{"formula": "Y5BS4", "sg": "I4/m", "case": "neutral S vacancy, S-rich", "xc": "ML-r²SCAN", "ΔEf [eV]": 4.96}
{"formula": "Ni3Ac", "sg": "P-4m2, No. 115", "case": "neutral nickel monovacancy, Ni-rich", "xc": "ML-r²SCAN", "ΔEf [eV]": 0.23}
{"formula": "InMgFe2", "sg": "F-43m, No. 216", "case": "neutral indium monovacancy, In-rich", "xc": "ML-r²SCAN", "ΔEf [eV]": 0.99}
{"formula": "BeZr4B7", "sg": "Cmm2, No. 35", "case": "neutral boron monovacancy, B-rich", "xc": "ML-r²SCAN", "ΔEf [eV]": 2.72}
{"formula": "Mo5Ge3B", "sg": "P63/mcm, No. 193", "case": "neutral molybdenum monovacancy, Mo-rich", "xc": "ML-r²SCAN", "ΔEf [eV]": 0.68}
{"formula": "HgPb2Se2", "sg": "P42/mcm, No. 132", "case": "neutral selenium monovacancy, Se-rich", "xc": "ML-r²SCAN+rVV10", "ΔEf [eV]": 1.70}
{"formula": "SrSeO3 (strontium selenite)", "sg": "C2221, No. 20", "case": "neutral oxygen monovacancy, O-rich", "xc": "ML-r²SCAN", "ΔEf [eV]": 2.74}
{"formula": "Ir2Sc", "sg": "Fd-3m, No. 227", "case": "neutral scandium monovacancy, Sc-rich", "xc": "ML-r²SCAN", "ΔEf [eV]": 3.56}
{"formula": "CuBiO3", "sg": "R-3c, No. 167", "case": "neutral bismuth monovacancy, Bi-rich", "xc": "ML-r²SCAN", "ΔEf [eV]": 5.37}
{"formula": "Tc4MnSr4O19", "sg": "Immm, No. 71", "case": "neutral strontium monovacancy, Sr-rich", "xc": "ML-r²SCAN", "ΔEf [eV]": 8.52}
{"formula": "BaSn4", "sg": "Ccce", "case": "neutral Ba vacancy, Ba-rich", "xc": "ML-r²SCAN", "ΔEf [eV]": 3.06}
{"formula": "RhBi2Ag3In24Mg", "sg": "I4/mmm, No. 139", "case": "neutral magnesium monovacancy, Mg-rich", "xc": "ML-r²SCAN", "ΔEf [eV]": 0.43}